{"formula": "GeCr₂Ti₃(PO₄)₆", "sg": "P1, no. 1", "xc": "ML-r²SCAN+U shifted to the HSE06 gap", "α_dir(589 nm) [per μm]": 0}